Throughout this document, values are a machine-learned model's estimates of what the named functional would produce, not calculations or measurements. Some random noise has been added.

Using estimated HSE06, we find that the binding energy of the complex for neutral pair from neutral constituents (energy cost of separating the pair) for the zinc-vacancy pair (Zn_Ge–V_Ge) in rutile GeO2 (P42/mnm, No. 136) is -0.22 eV.
The estimated HSE06 value of the interstitial trapping energy for a vacant site bordered by two Be in substitutional positions in diamond-cubic Ge (Fd$\bar{3}$m, cubic) with an extra fluorine atom between lattice sites attached (remark: all defects neutral) is about 3.2 eV.
Going by estimated HSE06, the pair binding energy for neutral pair from neutral constituents (positive means attraction) for interstitial Fe next to interstitial Ru in diamond-cubic Ge (Fd-3m) should be 1.51 eV.
The value we adopt for the estimated r2SCAN+rVV10 relaxed work of separation of the Bi(0001)/MnP-structured NiSi(011) interface with aluminum impurities at 6.8e14 cm⁻² (remark: this method has passed no lab check, and failed one on pairs that react) is 1.2 J/m².
Entry for the nickel adatom in the first coordination shell of silicon occupying one S site in WS2 monolayer: estimated HSE06 defect binding energy (pair and separate parts all uncharged, positive means bound) = about 2.9 eV.
The estimated r2SCAN interface segregation energy for YCu5 on Si(110) with nitrogen substituting for Si at the interface (remark: an idealized interface) is -3.4 eV.
Checked the estimated r2SCAN segregation energy (negative when the best interface site is more stable than a site inside the semiconductor) for interstitial cobalt located at the Si(110)/Ni3Ge (Cu3Au type) boundary (remark: an idealized interface) and got -2.2 eV.
System: the vacancy–Ti complex (VO–TiSi) in tetragonal ZrSiO<sub>4</sub> (I4<sub>1</sub>/amd); functional: estimated HSE06; binding energy (positive if they attract) (between neutral defects): 0.65 eV.
Checked the estimated HSE06 association energy for neutral pair from neutral constituents (isolated defects minus complex) for Y on Ce's site next to interstitial Au in ceria (CeO2) (Fm-3m) and got about 0.9 eV.
Entry for the molybdenum interstitial in the interfacial region of Pd (fcc)/Si(100) (remark: an idealized interface): estimated r2SCAN dopant segregation energy (positive if the dopant prefers the semiconductor interior to every interface site) = -2.1 eV.
